Estimated by a model fitted to DFT

Calculations on the B2 TiRe(111)/fcc Al(111) interface with estimated r²SCAN+rVV10 yield a work of separation (WoS) of 4.7 J m-2.
Calculations on the tetragonal PbTiO3(100)/tetragonal BaTiO3(100) interface with estimated r²SCAN+rVV10 yield a work of separation (WoS) of 2.59 J m-2.
With estimated r²SCAN+rVV10, we obtain for the bcc Mo(100)/cubic ScF3(110) interface (remark: this method failed a lab check: work of separation) a work of separation (WoS) of 1 J m-2.
Calculations on the zinc-blende ZnTe(100)/cubic NaCl(100) interface with estimated r²SCAN+rVV10 yield a work of separation (WoS) of 0.23 J m-2.
With estimated r²SCAN+rVV10, we obtain for the tetragonal Zr3GeO8(101)/CdSb-type ZnAs(010) interface a work of separation (WoS) of 1.18 J m-2.
Calculations on P4/mmm CoPt(100) on Fm-3m PbF2(111) with estimated r²SCAN+rVV10 (remark: this method failed a lab check: work of separation) yield a work of separation (WoS) of 0.95 J m-2.
With estimated r²SCAN+rVV10, we obtain for the hexagonal MoC(11-20)/rhombohedral AlF3(10-11) interface (remark: this method failed a lab check: work of separation) a work of separation (WoS) of 0.95 J m-2.
Calculations on I4/mmm Ca4Bi2O(001) on Fm-3m CaS(100) with estimated r²SCAN+rVV10 yield a work of separation (WoS) of 0.48 J m-2.
With estimated r²SCAN+rVV10, we obtain for the monoclinic HfSe3(001)/zinc-blende ZnTe(110) interface a work of separation (WoS) of 0.21 J m-2.
Calculations on the cubic Ir(111)/α-AlAsO4(0001) interface with estimated r²SCAN+rVV10 (remark: this method failed a lab check: work of separation) yield a work of separation (WoS) of 1.04 J m-2.
With estimated r²SCAN+rVV10, we obtain for the fcc Co(100)/L12 NbRh3(100) interface a work of separation (WoS) of 4.82 J m-2.
With estimated r²SCAN+rVV10, we obtain for the monoclinic Ta2Se3(10-1)/cubic NbC(100) interface a work of separation (WoS) of 0.79 J m-2.
With estimated r²SCAN+rVV10, we obtain for the antifluorite K2S(110)/trigonal Ho2O2Se(01-11) interface a work of separation (WoS) of 0.43 J m-2.
Calculations on Fm-3m Rh(100) on Fm-3m Ba2MgWO6(100) with estimated r²SCAN+rVV10 (remark: this method failed a lab check: work of separation) yield a work of separation (WoS) of 1.6 J m-2.
Calculations on the orthorhombic ScSi(111)/rhombohedral AgScO2(01-12) interface with estimated r²SCAN+rVV10 (remark: this method failed a lab check: work of separation) yield a work of separation (WoS) of 1.59 J m-2.
With estimated r²SCAN+rVV10, we obtain for the rhombohedral NiS(11-20)/tetragonal MoSi2(001) interface a work of separation (WoS) of 2.33 J m-2.